Approximate values: calculated results with some random noise added.

For Se replacing Ge or Si at the interface between Si0.75Ge0.25 and the Si(001) substrate (1.69·10¹⁴ at./cm²) (remark: the alloy is an ordered stand-in), we find the approximate r2SCAN relative energy E_rel at the silicon site in the 1st atomic plane of Si0.75Ge0.25 (main interface site taken as zero) to be about 0.00 eV.
Note on silicon occupying the gallium site at the boundary between the InAs layer and the underlying GaSb(001) (1.33·10¹⁴ at./cm²): relative energy when substituting for Ga in the 8th GaSb atomic layer (main interface site = 0) with approximate r2SCAN is 0.03 eV.
For reference, the approximate HSE06 energy at the Al site in bulk AlN relative to the main interface site for substitutional B on the Al or Ga site at the AlN/GaN(0001) heterointerface (2.85·10¹⁴ at./cm²) is 0.2 eV.
If approximate HSE06 is used for Pb in place of Ge or Si at the interface of Si0.5Ge0.5 on Ge(001) (1.55×10¹⁴ per cm²) (remark: the alloy is an ordered stand-in), the resulting E(Ge site, 2nd atomic layer of Ge) − E(main interface site) is about 0.05 eV.
The approximate r2SCAN functional places the energy at the Sb site in bulk GaSb relative to the main interface site for selenium occupying the antimony site at the boundary between the InAs layer and the underlying GaSb(001) (1.33·10¹⁴ at./cm²) at about 0.31 eV.
If you need the substitutional impurity energy in the bulk of the germanium, referenced to the principal interfacial site for Ga_Ge or Ga_Si at the Si0.5Ge0.5/Ge(001) heterointerface (1.55·10¹⁴ at./cm²) (remark: the alloy is an ordered stand-in), approximate HSE06 gives -0.06 eV.
